# Surrogate-model predictions for materials that may not exist (not simulated directly)

Task: estimate the ML-r²SCAN+rVV10 result for melt-quenched amorphous HfO2–Sc2O3 (75.8 mol% HfO2, 24.2 mol% Sc2O3) (remark: a learned potential made the glass).
Answer: elastic modulus 146 GPa

Q: What does ML-r²SCAN+rVV10 give for amorphous Hf55Sc33Ta12 oxide (remark: a learned potential made the glass)?
A: The elastic modulus is 140 GPa.

Q: What does ML-r²SCAN+rVV10 give for amorphous B42Si30Pd28 oxide (remark: a learned potential made the glass)?
A: The elastic modulus is 46.8 GPa.

Task: estimate the ML-r2SCAN result for a-Fe81Zn6Cr4B9 (at.%) (remark: a learned potential made the glass; the modulus is about 15% above a fully relaxed glass's).
Answer: elastic modulus 143 GPa

Task: estimate the ML-r²SCAN+rVV10 result for melt-quenched amorphous In64Zn12As13Se11 (at.%) (remark: a learned potential made the glass).
Answer: elastic modulus 42.6 GPa

Q: What does ML-r²SCAN+rVV10 give for amorphous Sr66Zr21Ta13 oxide (remark: a learned potential made the glass)?
A: The elastic modulus is 68 GPa.

Q: What does ML-r²SCAN+rVV10 give for melt-quenched amorphous B2O3–BaO–GeO2 (43.9 mol% B2O3, 33.1 mol% BaO, 23 mol% GeO2) (remark: a learned potential made the glass)?
A: The elastic modulus is 42.8 GPa.

Task: estimate the ML-r²SCAN+rVV10 result for melt-quenched amorphous Hf27Ge29Se44 (at.%) (remark: a learned potential made the glass).
Answer: elastic modulus 55 GPa

Q: What does ML-r²SCAN+rVV10 give for melt-quenched amorphous Al22N28H50 (at.%, 2.060 g/cc) (remark: a learned potential made the glass)?
A: The elastic modulus is 123 GPa.

Task: estimate the ML-r²SCAN+rVV10 result for melt-quenched amorphous Si0.78B0.13Al0.09O1.37N0.34 (remark: a learned potential made the glass).
Answer: elastic modulus 90 GPa

Q: What does ML-r²SCAN+rVV10 give for melt-quenched amorphous Mg11Sb30Se59 (at.%) (remark: a learned potential made the glass)?
A: The elastic modulus is 23.3 GPa.

Q: What does ML-r2SCAN give for a-La64Mg4Si26B6 (at.%) (remark: a learned potential made the glass; the modulus is about 15% above a fully relaxed glass's)?
A: The elastic modulus is 40.0 GPa.